Surrogate-model predictions

Compound	Space group	System	Theory	Remark	Result
ZrO$_{2}$	P2$_{1}$/c	vanadium interstitial migration, monoclinic, doubly positive	estimated DFT-r2SCAN	-	migration barrier 2.78 eV
hafnon, HfSiO4	-	Mo_Hf-N_i complex	ML-estimated HSE06	-	binding energy (positive if they attract) (Mo_Hf(+2) + N_i(+3) → Mo_Hf–N_i(+5)) -2.18 eV
3C-SiC	-	La on C's site next to O on C's site	ML-estimated HSE06	shallow levels aren't counted	transition level for 0/-1 relative to the VBM 2.16 eV
TiO2	-	Br interstitial with charge +3, anatase	ML-predicted r2SCAN	-	migration energy 1.33 eV
orthorhombic NiSi	-	Ag_Si with a neighbouring V_Si	surrogate r2SCAN	-	migration energy 1.8 eV
α-Al2O3	-	nearest-neighbor pair of a phosphorus atom occupying an oxygen site and magnesium in place of one aluminum atom	ML-estimated HSE06	shallow levels aren't counted	ε(+4/+3) referenced to the valence band edge 1.41 eV
In2O3	-	interstitial Ag atoms in the +2 charge state, bixbyite	ML-predicted r2SCAN	-	long-range migration barrier 0.78 eV
rhombohedral LaAlO3	R-3c	Mn_La-Sr_La complex	ML-predicted HSE06	-	equilibrium binding energy at the conduction band's bottom -0.17 eV
Hf0.5Zr0.5O2 in hafnia's polar orthorhombic form, with Hf and Zr in alternate (001) planes	-	In on Hf's site next to a vacancy of Zr	ML-estimated HSE06	-	binding energy associated with In_Hf(-1) + v_Zr(0) → In_Hf–v_Zr(-1) 0.46 eV
HfO2	Pca21	interstitial Pd diffusion, polar orthorhombic, charge +1	ML-estimated r2SCAN	-	migration enthalpy 1.7 eV
β-Si3N4	-	Sr on the Si sublattice next to one O atom in place of a host N atom	surrogate HSE06	shallow levels aren't counted	E(-1/-3) − E_VBM 5.37 eV
MgO	Fm-3m	nearest-neighbor pair of a Sb_Mg substitution and B at a Mg site	ML-HSE06	-	pair binding energy (B_Mg(+1) + Sb_Mg(+1) → B_Mg–Sb_Mg(+2)) 0.81 eV